Predictions of a model fitted to DFT for materials that may not exist (not first-principles results):

rhombohedral CrLa6O12 [R-3, no. 148]
functional: ML-HSE06, on the structure from r2SCAN
electronic permittivity in HSE06: 5.0

orthorhombic FeB2O4 [Pbcn, no. 60]
functional: ML-HSE06
electronic permittivity: 3.0

monoclinic Hg2AgVTe2O10 [C2, no. 5]
functional: ML-r²SCAN
electronic permittivity by r2SCAN: 5.0

monoclinic YAc7S6O4F4 [C2, no. 5]
functional: ML-HSE06
electronic permittivity: 4.5

trigonal Mg3Po2Se [P321, no. 150]
functional: ML-r2SCAN and r2SCAN+rVV10
electronic permittivity: 6.7

monoclinic Mg3H5F [P2/m, no. 10]
functional: ML-HSE06
electronic permittivity: 3.1

rhombohedral WSn2Ni12TiO21 [R3m, no. 160]
functional: ML-r²SCAN
electronic permittivity by r2SCAN: 5.1

monoclinic LuP3O9 [Cc, no. 9]
functional: ML-r²SCAN
electronic permittivity: 2.5